Estimated by a model fitted to DFT

NbSb2(001) (C2/m)/GdAlO3(100) (Pnma) interface / surrogate r2SCAN+rVV10 (remark: this method failed a lab check: work of separation) / interface separation energy: 1.9 J/m^2
Au(111) (Fm-3m)/Sc3InN(110) (Pm-3m) interface / surrogate r2SCAN+rVV10 / interface separation energy: 2.8 J/m^2
La2O2Te(103) (I4/mmm)/RbYS2(10-14) (R-3m) interface / surrogate r2SCAN+rVV10 / interface separation energy: 1 J/m^2
P63/mmc Zr(0001) on R-3m RbLuSe2(0001) / surrogate r2SCAN+rVV10 (remark: this method failed a lab check: work of separation) / interface separation energy: 0.4 J/m^2
NbGe2(0001) (P6_222)/Ni2In3(0001) (P-3m1) interface / surrogate r2SCAN+rVV10 / interface separation energy: 2 J/m^2
WC(10-10) (P-6m2)/NaCl(100) (Fm-3m) interface / surrogate r2SCAN+rVV10 (remark: this method failed a lab check: work of separation) / interface separation energy: 0.4 J/m^2
Na(110) (Im-3m)/NaCl(110) (Fm-3m) interface / surrogate r2SCAN+rVV10 (remark: this method failed a lab check: work of separation) / interface separation energy: 0.2 J/m^2
Cmce Ga(111) on Pnma YCuS2(001) / surrogate r2SCAN+rVV10 (remark: this method failed a lab check: work of separation) / interface separation energy: 0.7 J/m^2
Pm-3m LaMg(100) on Pnma NiSi(011) / surrogate r2SCAN+rVV10 / interface separation energy: 2.9 J/m^2
V6Si5(110) (Ibam)/CoSn2(110) (I4/mcm) interface / surrogate r2SCAN+rVV10 / interface separation energy: 2.6 J/m^2
MoP(10-11) (P-6m2)/LaBi(100) (Fm-3m) interface / surrogate r2SCAN+rVV10 / interface separation energy: 1.8 J/m^2
YbIn(110) (Pm-3m)/Cs(100) (Im-3m) interface / surrogate r2SCAN+rVV10 / interface separation energy: 0.5 J/m^2